ML estimates for materials that may not exist:

MnLa2O4 in Pnma, (001) surface, from the bulk band edges
functional: ML-HSE06
E_vac − E_VBM: 4.86 eV

Ba2SeS(0001) in R-3m, #166, from the bulk band edges
functional: ML-r2SCAN+rVV10
E_vac − E_VBM: 5.66 eV

CaBON(101) in P2_1/c, #14, from the bulk band edges
functional: ML-HSE06
E_vac − E_VBM: 5.31 eV

CsNaGe2(10-2) in P2_1/c, #14, from the bulk band edges
functional: ML-r²SCAN
E_vac − E_VBM: 2.45 eV

BaMoO3(SO3) in P2_1/c, #14, (11-1) facet, from the bulk band edges
functional: ML-HSE06
E_vac − E_VBM: 7.40 eV

Eu3SbO7(001) in Cmcm, #63, from the bulk band edges
functional: ML-r²SCAN
E_vac − E_VBM: 5.11 eV

Be2AsN3(010) in Cmc2_1, #36, from the bulk band edges
functional: ML-r²SCAN
E_vac − E_VBM: 6.51 eV

LiCeF4 in I41/a, (101) surface, from the bulk band edges
functional: ML-HSE06
E_vac − E_VBM: 6.40 eV

ZnMnFe4O8 in F-43m, (111) surface, from the bulk band edges
functional: ML-r²SCAN
E_vac − E_VBM: 4.69 eV

Sr2NbO3N in Cmcm, (100) surface, from the bulk band edges
functional: ML-r²SCAN
E_vac − E_VBM: 2.90 eV

LaCrSbO6(010) in Cm, #8, from the bulk band edges
functional: ML-r2SCAN+U
E_vac − E_VBM: 6.01 eV

BaCdS2(001) in Pnma, #62, from the bulk band edges
functional: ML-r2SCAN+rVV10
E_vac − E_VBM: 6.17 eV

Ca3InN3(10-10) in P6_3/m, #176, from the bulk band edges
functional: ML-HSE06
E_vac − E_VBM: 4.03 eV

YLiSe2(101) in Pnma, #62, from the bulk band edges
functional: ML-r²SCAN
E_vac − E_VBM: 5.38 eV

Mg2BeZn2Se5(001) in I-4m2, #119, from the bulk band edges
functional: ML-r2SCAN+rVV10
E_vac − E_VBM: 5.95 eV

SrBi2O4(001) in C2/c, #15, from the bulk band edges
functional: ML-HSE06
E_vac − E_VBM: 5.63 eV

CaPd2O3(101) in I4_1/amd, #141, from the bulk band edges
functional: ML-r²SCAN
E_vac − E_VBM: 3.68 eV

TiNiSi(110) in F-43m, #216, from the bulk band edges
functional: ML-HSE06
E_vac − E_VBM: 4.76 eV

Ag2GeF6(331) in Fm-3m, #225, from the bulk band edges
functional: ML-r²SCAN
E_vac − E_VBM: 7.76 eV

BaFe3O5 in Cmcm, (130) surface, from the bulk band edges
functional: ML-HSE06
E_vac − E_VBM: 4.03 eV

C10H14N8O4S2(10-2) in P2_1/c, #14, from the bulk band edges
functional: ML-HSE06
E_vac − E_VBM: 6.39 eV

CH5B9I5Cs(100) in P4/nmm, #129, from the bulk band edges
functional: ML-HSE06
E_vac − E_VBM: 6.33 eV

PtSnSe(120) in Pca2_1, #29, from the bulk band edges
functional: ML-r²SCAN
E_vac − E_VBM: 5.16 eV

MgCrO4 in C2/m, (201) surface, from the bulk band edges
functional: ML-r²SCAN
E_vac − E_VBM: 7.99 eV